# Approximate values from a learned model for real and hypothetical materials (not calculations)

We ran ML-r²SCAN with HSE06 band edges on Cl on O's site in CuBO2 (space group I-42d) (remark: further charges may be stable) and found that its charge-state transition level (+1/0) referenced to the VBM is 2.76 eV. When a selenium self-interstitial (Se_i) in Ag4P2Se7 (space group C2/c) is calculated with ML-HSE06 hybrid DFT (remark: further charges may be stable), the charge-state transition level (+1/0) referenced to the VBM is 0.35 eV. We ran ML-DD-RSH-CAM on Au on Ge's site in BaGeP2 (space group I-42d) (remark: further charges may be stable) and found that its charge-state transition level (+1/0) referenced to the VBM is 0.35 eV. We ran ML-HSE06 hybrid DFT on fluorine on the oxygen site (F_O) in zinc metatitanate (space group R-3) (remark: further charges may be stable) and found that its charge-state transition level (+1/0) referenced to the VBM is 3.90 eV. When hydrogen on the oxygen site (H_O) in RbNaHo2O4 (space group P-6m2) is calculated with ML-r²SCAN with HSE06 band edges (remark: further charges may be stable; 4f levels left out), the charge-state transition level (+1/0) referenced to the VBM is 4.53 eV. When nickel on the zinc site (Ni_Zn) in Li3Zn2SbO6 (space group C2/m) is calculated with ML-HSE06 hybrid DFT (remark: further charges may be stable), the charge-state transition level (+1/0) referenced to the VBM is 1.01 eV. When Sr on Ag's site in KAgTa2Si4O14 (space group Pc) is calculated with ML-r²SCAN with HSE06 band edges (remark: further charges may be stable), the charge-state transition level (+1/0) referenced to the VBM is 4.26 eV. We ran ML-r²SCAN with HSE06 band edges on phosphorus on the silicon site (P_Si) in Bi2Si3O9 (space group P63/m) (remark: further charges may be stable) and found that its charge-state transition level (+1/0) referenced to the VBM is 4.11 eV.